Sn16O31S (No. 42) by ML-r2SCAN0 => static εr 12.0
Sc3In3N2O2F20 (P1) by ML-r2SCAN and HSE06 => static εr 6.42
MgGe4Te4Se (No. 156) by ML-r2SCANh => static εr 88
Ga2Hg3Cu2O2Cl6 (No. 2) by ML-HSEsol => static εr 7.1
RbAgO (rubidium silver oxide) (No. 139) by ML-DFT-r2SCAN => static εr 6.07
Y4Ag3F18 (yttrium silver fluoride) (No. 217) by ML-DFT-r2SCAN => static εr 10.9
Ra2MgUO6 (radium magnesium uranium oxide) (No. 225) by ML-r2SCAN+U, with HSE06's ε∞ => static εr 16.2
AlSbTe3P (No. 14) by ML-r2SCAN and r2SCAN+rVV10 => static εr 21.4
CuNb2O6 (copper niobium oxide) (No. 136) by ML-PBEsol+U => static εr 78
Rb2NaYF6 (rubidium sodium yttrium fluoride) (No. 87) by ML-DFT-r2SCAN => static εr 8.5
YCsHP3O10 (No. 2) by ML-DFT-r2SCAN => static εr 6.7
LaNd3Ga4O12 (lanthanum neodymium gallium oxide) (No. 6) by ML-DFT-r2SCAN => static εr 21.1